Estimates, from a fitted model

# ML-estimated lattice thermal conductivity κ_L [W m⁻¹ K⁻¹]
Bi0.3Cr1.7Te3 | 1.61